Estimates, from a fitted model

# ML-estimated thermal conductivity [W/(m K)]; ML-estimated melting temperature T_m [kelvin]; ML-estimated volume per atom [Å³/atom]; ML-estimated compression modulus [GPa]; ML-estimated enthalpy of formation from the elements [eV/atom]
BaYBiO₄, 1.3 1670 16.73 71 -2.71
KSmFe₃Se₃S₂, 1.4 1338 22.7 37.8 -1.09
K3In2Bi5S12, 0.77 1043 26.2 34.8 -0.69
RbGaO₂, 4.2 1670 16.41 74 -2.14
Tl₃NaTe₂, 0.45 777 31.7 21.0 -0.45
In₂SnS₄, 1.0 1088 22.6 46.9 -0.64
Cl₂O₃ (dichlorine trioxide), 2.4 257 17.39 12.1 0.01
YbMn2P2 (P-3m1), 4.5 1660 18.26 73 -0.99